Estimated by a model fitted to DFT

monoclinic ZrO2, Ta in place of one Zr atom beside S replacing an O atom by ML-HSE06 (remark: shallow levels aren't counted) => +5/+3 thermodynamic level (from VBM) 1.26 eV
monoclinic HfO2, Si_O substitution beside substitutional Lu on the Hf sublattice by ML-predicted HSE06 (remark: shallow levels aren't counted) => -2/-3 thermodynamic level (from VBM) 3.84 eV
diamond cubic Si, nearest-neighbor pair of Se in place of one Si atom and an O atom occupying a Si site by ML-predicted HSE06 (remark: shallow levels aren't counted) => transition level above valence band (+1/0) 0.82 eV
anatase TiO2, one C atom in place of a host Ti atom adjacent to one Y atom in place of a host Ti atom by surrogate HSE06 (remark: shallow levels aren't counted) => ε(+1/0) above the valence band maximum 1.07 eV
MgO (Fm-3m), Mg_O substitutional defect adjacent to one Cr atom in an interstitial position by estimated HSE06 (remark: shallow levels aren't counted) => +3/+2 level, VBM-referenced 2.91 eV
Hf0.5Zr0.5O2 in hafnia's polar orthorhombic form, with Hf and Zr in alternate (001) planes, rhenium in place of one hafnium atom paired with a missing zirconium atom by ML-predicted HSE06 (remark: shallow levels aren't counted) => position of the +1/-1 level above the VBM 1.32 eV
diamond-cubic Ge (Fd-3m), complex of Ga replacing a Ge atom and Mg in place of one Ge atom by estimated HSE06 (remark: shallow levels aren't counted) => E(-2/-3) − E_VBM 0.56 eV
wurtzite ZnO, Al on Zn's site next to interstitial Zn by estimated HSE06 (remark: shallow levels aren't counted) => transition level for +3/+1 relative to the VBM 2.34 eV